Eu1 Li2 S4 Sn1 in I-42m, tetragonal
functional: ML-r2SCAN shifted to the HSE06 gap
refractive index at 589 nm (E ⊥ c): 2.37

Be1 F6 Re1 in R-3, rhombohedral
functional: ML-r2SCAN+U shifted to the HSE06 gap
refractive index at 589 nm (E ⊥ c): 1.54